Estimates for ideal, clean interfaces

[estimated r2SCAN+rVV10] AlNbO4(001) with a cubic BN(110) overlayer: separation work = 0.67 J/m²
[estimated r2SCAN+rVV10] MgV2O6(10-1) with a Nb4N5(100) overlayer (remark: this method failed a lab check: work of separation): separation work = 1.65 J/m²
[estimated r2SCAN+rVV10] YbIn(110) with a TiB(101) overlayer: separation work = 2.67 J/m²
[estimated r2SCAN+rVV10] W(110) on Al-ended Ti2AlN(0001) (211 MAX structure) (remark: this method has passed no lab check, and failed one on pairs that react): ideal work of separation (W_sep) = 4.77 J/m²
[estimated r2SCAN+rVV10] Pd3Sn(100) with an Ag2F(01-11) overlayer: separation work = 2 J/m²
[estimated r2SCAN+rVV10] Pnma Ca2Sn(100) on R-3c ScBO3(10-11): separation work = 1.07 J/m²
[estimated r2SCAN+rVV10] I41/amd YVO4(100) on Pm-3m Ca3SnO(110): separation work = 1 J/m²
[estimated r2SCAN+rVV10] cubic ZrO2(111) with a ZnV2O6(001) overlayer: separation work = 1.22 J/m²
[estimated r2SCAN+rVV10] PtF4(010) with a NbIr(101) overlayer (remark: this method failed a lab check: work of separation): separation work = 5.01 J/m²
[estimated r2SCAN+rVV10] Al-ended 211 MAX-structured V2AlC(0001)–Pb(111) interface (remark: this method has passed no lab check, and failed one on pairs that react): ideal work of separation (W_sep) = 1.39 J/m²
[estimated r2SCAN+rVV10] ZrRu(100) with a MgAg(110) overlayer: separation work = 3.1 J/m²
[estimated r2SCAN+rVV10] Sc2C(0001) with an Ag3Sn(100) overlayer: separation work = 2.56 J/m²
[estimated r2SCAN+rVV10] I-42d AgInSe2(101) on F-43m GaN(110): separation work = 0.85 J/m²
[estimated r2SCAN+rVV10] ThGe(100) with an AcH2(110) overlayer: separation work = 1.31 J/m²
[estimated r2SCAN+rVV10] LaCu2(0001) with a NbTe2(20-1) overlayer: separation work = 1.67 J/m²
[estimated r2SCAN+rVV10] Cr(100) with a ThRh3(100) overlayer: separation work = 6.31 J/m²